Neural-network predictions for real and hypothetical materials (not simulated directly).

## amorphous Si34K31B24Al11 oxide
ML-r2SCAN+rVV10 results
remark: a learned potential made the glass
density: 2.18 g cm⁻³

## a-Fe₅₈Zr₂₂B₂₀
ML-r2SCAN results
remark: a learned potential made the glass
density: 7.04 g cm⁻³

## amorphous P22Ge37Te27Se14
ML-r2SCAN+rVV10 results
remark: a learned potential made the glass
density: 4.79 g cm⁻³

## non-crystalline 78ZrO₂·22Ta₂O₅
ML-r2SCAN+rVV10 results
remark: a learned potential made the glass
density: 6.52 g cm⁻³

## non-crystalline 65PbO·25B₂O₃·10SiO₂
ML-r2SCAN+rVV10 results
remark: a learned potential made the glass
density: 6.31 g cm⁻³

## non-crystalline Si₀.₈₃Sr₀.₁₇O₁.₃₃₁N₀.₃₃₃
ML-r2SCAN+rVV10 results
remark: a learned potential made the glass
density: 2.86 g cm⁻³

## non-crystalline Ti₂₉Se₇₁
ML-r2SCAN+rVV10 results
remark: a learned potential made the glass
density: 4.37 g cm⁻³

## amorphous Ta82Ti10Si8 oxide
ML-r2SCAN+rVV10 results
remark: a learned potential made the glass
density: 6.79 g cm⁻³

## non-crystalline 31.6B₂O₃·56.6GeO₂·11.8SiO₂
ML-r2SCAN+rVV10 results
remark: a learned potential made the glass
density: 2.76 g cm⁻³

## a-W₅₄Co₁₃Hf₉B₂₄
ML-r2SCAN results
remark: a learned potential made the glass
density: 15.56 g cm⁻³

## amorphous Hf69Mg16Sr15 oxide
ML-r2SCAN+rVV10 results
remark: a learned potential made the glass
density: 7.92 g cm⁻³

## non-crystalline Al₄Sb₁₂P₁₇Se₆₇
ML-r2SCAN+rVV10 results
remark: a learned potential made the glass
density: 4.25 g cm⁻³

## non-crystalline 64.9ZrO₂·22.7GeO₂·9.3HfO₂·3.1La₂O₃
ML-r2SCAN+rVV10 results
remark: a learned potential made the glass
density: 5.67 g cm⁻³

## non-crystalline 71.8SiO₂·21.2Al₂O₃·7.1P₂O₅
ML-r2SCAN+rVV10 results
remark: a learned potential made the glass
density: 2.38 g cm⁻³

## non-crystalline 75.1TiO₂·19HfO₂·5.8Nb₂O₅
ML-r2SCAN+rVV10 results
remark: a learned potential made the glass
density: 5.10 g cm⁻³

## non-crystalline 75.5HfO₂·22.4MgO·2Al₂O₃
ML-r2SCAN+rVV10 results
remark: a learned potential made the glass
density: 8.34 g cm⁻³